| Formula | Method | Remark | Predicted Tauc gap [eV] |
|---|---|---|---|
| amorphous Si26Sb11Ba18Se45 | ML-r2SCAN with HSE06's shift | a learned potential made the glass; this method failed a lab check | 1.79 |
| amorphous La80In20 oxide | ML-r2SCAN with HSE06's shift | a learned potential made the glass; this method failed a lab check | 4.24 |